Surrogate-model predictions

According to estimated r2SCAN, interstitially diffusing Bi with charge +3 in α-Al2O3 has a hopping barrier for long-range diffusion of 2.88 eV. At the ML-estimated HSE06 level, the nearest-neighbour pair of As occupying one N site and In at a site normally held by Al in wurtzite AlN shows a binding energy for As_N(0) + In_Al(0) → As_N–In_Al(0) of -0.07 eV.